Estimates, from a fitted model

# ML-estimated atomic volume [Å^3]; ML-estimated microhardness [GPa]; ML-estimated bulk modulus B [GPa]; ML-estimated coefficient of thermal conductivity [W/(m K)]; ML-estimated formation energy [eV/atom]
CaIn2Ru2: 20, 3.8, 100, 18.3, -0.18
La0.8Ce0.2As: 28, 4.3, 79, 1.58, -1.6
SiCuBi2: 26, 2.1, 54, 15.5, 0.08
Ti0.92Si0.08O2: 11.1, 9, 190, 4.35, -3.3
Pr2AlSi2: 22, 5.6, 80, 13.6, -0.76
Rb4Zr2Fe6CoSe13: 25, 1.9, 29, 1.00, -1.0
NaSe4VZn: 26, 1.8, 21, 1.19, -0.8
KZr2ZnF11: 14.6, 3.3, 40, 1.51, -3.6
O3Cu: 11.8, 4.0, 30, 8.4, -0.17
Nb0.88Ti0.12S2: 19.1, 4.3, 64, 4.11, -1.2
K6Ni5F6: 19.0, 2.0, 37, 3.39, -1.8
NdLa0.94Pr0.06I4: 38, 1.1, 23, 1.40, -1.6
Te3P2Ru5: 17.3, 6.7, 130, 8.4, -0.30
La3MnInS7: 23, 3.1, 59, 1.16, -1.9
TaIr2: 15.2, 10, 320, 17.6, -0.60
FeH3O3: 8.0, 4.1, 59, 4.79, -1.3